Estimates, from a fitted model

compound | ML-estimated bandgap [eV]
ZnS0.2O0.8 | 2.90
LiGa(SiTe3)2 | 1.16
CdSiAs1.4P0.6 | 1.86
Te0.9Zr0.1O2 | 3.82
Hf0.7Zr0.3Se2 | 1.04
HC3SF2N | 3.35
triclinic AlHo4O6(OH)3 (P-1, triclinic) | 5.48
tetragonal CuGaGe0.94C0.06N4 (I-4, tetragonal) | 2.16
orthorhombic Al0.5Fe1.5O3 (Pna21, orthorhombic) | 2.23
Ag2Zn0.52Cd0.48GeS4 | 2.35
Rb4Nb2Se11 | 1.75
NaGa2AgSe4 | 2.02
NiCu2Si0.15Sn0.85S4 | 1.27
Ba6MgZn6Te3O22 | 3.63
Ca0.02OZn0.98 | 3.29
Ag1.85Zn1.1Ge0.9Cr0.1S4.1 | 2.35
HfPb5Br6O4 | 2.96
YSb(TeO4)2 | 3.73
Ag3As0.85Sb0.15S3 | 2.04
Ca3GdRhO6 | 2.60
AgSnAs | 0.41
AuBr0.4Cl0.6 | 2.61
KCr2NO4Br2 | 2.25
Ba3BiRhO6 | 1.52